Surrogate-model predictions for real and hypothetical materials (not simulated directly)

Formula, Space group, Method, Reflectivity at the dip [%]
Sr5La3Ga9Ir2, R-3m, ML-r2SCAN, 48.3